# Values estimated by a neural network for materials that may not exist (not first-principles results)

Calculations on a CuS/Ge(001) stack with ML-r2SCAN with HSE06 band edges (remark: this method failed a lab check) yield an electron barrier of 0.47 eV.
With ML-r2SCAN with HSE06 band edges, we obtain for a Ni<sub>2</sub>B/β-Ga<sub>2</sub>O<sub>3</sub>(001) stack (remark: this method failed a lab check) an electron barrier of 0.57 eV.
With ML-r2SCAN with HSE06 band edges, we obtain for a CoAl/H-terminated diamond(110) stack (remark: this method failed a lab check) an electron barrier of 4.91 eV.
With ML-r2SCAN with HSE06 band edges, we obtain for YZn3 on AlSb(110) (remark: this method failed a lab check) an electron barrier of 0.80 eV.
Calculations on a CaAg/Ge(110) stack with ML-r2SCAN with HSE06 band edges (remark: this method failed a lab check) yield an electron barrier of 0.56 eV.
With ML-r2SCAN with HSE06 band edges, we obtain for a V<sub>2</sub>C/O-terminated diamond(110) stack (remark: this method failed a lab check) an electron barrier of 3.34 eV.
With ML-r2SCAN with HSE06 band edges, we obtain for a Ni<sub>2</sub>Si/ZnO(0001) stack (remark: this method failed a lab check) an electron barrier of -0.69 eV.
With ML-r2SCAN with HSE06 band edges, we obtain for an YSe/GaP(001) stack (remark: this method failed a lab check) an electron barrier of 1.17 eV.
With ML-r2SCAN with HSE06 band edges, we obtain for a Ti<sub>2</sub>Pd/ZnSe(001) stack (remark: this method failed a lab check) an electron barrier of 0.94 eV.
Calculations on a Ti<sub>2</sub>Ga/In<sub>2</sub>AsP(001) stack with ML-r2SCAN with HSE06 band edges (remark: this method failed a lab check) yield an electron barrier of -0.07 eV.
Calculations on a PtBi/diamond(001) stack with ML-r2SCAN with HSE06 band edges (remark: this method failed a lab check) yield an electron barrier of 4.45 eV.
With ML-r2SCAN with HSE06 band edges, we obtain for a NbRh<sub>3</sub>/Si(110) stack (remark: this method failed a lab check) an electron barrier of 0.63 eV.